Machine-learning estimates, not calculations

ML-estimated r²SCAN+rVV10 gives the TaN(100) (Fm-3m)/LaMg₃(110) (Fm-3m) interface an ideal work of separation of 2.08 J/m2.
ML-estimated r²SCAN+rVV10 gives Pnma PtSi(011) on P63/mmc Os(10-10) an ideal work of separation of 3.78 J/m2.
ML-estimated r²SCAN+rVV10 predicts that P-31m Ta2N(0001) on Fm-3m HfO2(111) (remark: this method failed a lab check: work of separation) has an ideal work of separation of 2.32 J/m2.
ML-estimated r²SCAN+rVV10 predicts that the PtTe(0001) (R-3m)/CuAu(110) (P4/mmm) interface has an ideal work of separation of 1.35 J/m2.
ML-estimated r²SCAN+rVV10 predicts that Cmcm TaB(010) on Fm-3m LaSb(100) has an ideal work of separation of 3.1 J/m2.
ML-estimated r²SCAN+rVV10 gives Zr(0001) on TiO₂(110) (rutile structure) (remark: this method failed a lab check: a work of adhesion's change between two substrates) an ideal work of separation of 3.33 J/m2.
ML-estimated r²SCAN+rVV10 predicts that Cmcm TiSi2(010) on F-43m BN(110) (remark: this method failed a lab check: work of separation) has an ideal work of separation of 2.19 J/m2.
ML-estimated r²SCAN+rVV10 predicts that Ca(001) on KCl(001) (rock salt structure) (remark: this method failed a lab check: a work of adhesion's change between two substrates) has an ideal work of separation of 0.22 J/m2.